Rough figures, taken from calculations and perturbed at random

AlLaO₃ (space group R-3c), migration of the vanadium interstitial, rhombohedral, +2 charge state, unpaired electrons: 3 | approximate DFT (r2SCAN) | migration barrier (along [1 2 -1]): 0.97 eV
monoclinic HfO2 (space group P21/c), In on Hf's site next to Ta on Hf's site | approximate hybrid DFT (HSE06) | binding energy (positive if they attract) (In_Hf(-1) + Ta_Hf(0) → In_Hf–Ta_Hf(-1)): -0.05 eV
sapphire (Al₂O₃), Zn_Al–F_O pair | approximate hybrid DFT (HSE06) | binding energy (positive if they attract) (F_O(+1) + Zn_Al(0) → F_O–Zn_Al(+1)): 0.47 eV
quartz (SiO₂) (space group P3₂21), Naᵢ–Al_Si pair | approximate hybrid DFT (HSE06) (remark: the host may rearrange around Al_Si–Na_i(-2); some electrons of Al_Si–Na_i(-2) may be the host's own; the host may rearrange around Na_i(-1)) | binding energy (positive if they attract) (Al_Si(-1) + Na_i(-1) → Al_Si–Na_i(-2)): -0.18 eV
wurtzite AlN, Ti_Al–Hf_Al pair | approximate hybrid DFT (HSE06) | binding energy (positive if they attract) (Fermi level at the conduction band's bottom): 0.65 eV
ordered Hf₀.₅Zr₀.₅O₂ (space group Pc), W_Hf–Al_Hf pair, long-range-ordered alloy | approximate hybrid DFT (HSE06) (remark: the host may rearrange around Al_Hf(+1)) | binding energy (positive if they attract) (Fermi level at the host's own trapped hole's level): 0.43 eV
monoclinic ZrO2 (space group P21/c), Ta on Zr's site | approximate hybrid DFT (HSE06) | transition level above valence band (+1/0): 4.82 eV
cubic CaF₂, V_Ca–Na_Ca pair | approximate hybrid DFT (HSE06) (remark: the host may rearrange around Na_Ca–v_Ca(-1)) | transition level above valence band (-1/-2): 2.4 eV
4H-SiC, Fᵢ–V_Si pair | approximate hybrid DFT (HSE06) (remark: v_Si–F_i can rearrange into a lower defect; v_Si can rearrange into a lower defect) | binding energy (positive if they attract) (v_Si(-1) + F_i(-1) → v_Si–F_i(-2)): 2.53 eV
diamond cubic Si (space group Fd-3m), C on Si's site next to interstitial Cl | approximate hybrid DFT (HSE06) (remark: the host may rearrange around C_Si–Cl_i(0)) | binding energy (positive if they attract) (C_Si(0) + Cl_i(0) → C_Si–Cl_i(0)): -0.1 eV